These calculated values have been blurred a little, so none is exact

Compound; Symmetry; System; Method; Pair binding energy for (La_Hf-Mg_Hf)^3- formed from La_Hf^1- + Mg_Hf^2- (positive = bound) [eV]
HfO2; Pca21; La on Hf's site next to Mg on Hf's site; approximate hybrid DFT (HSE06); 0.48